# Predictions of a model fitted to DFT for real and hypothetical materials (not calculations)

Calculations on tetragonal Sr2MnHfO6 (space group P4/mmm) with ML-r2SCAN+U (remark: without LO-TO splitting) yield an ω_max(Γ) of 782 cm^-1.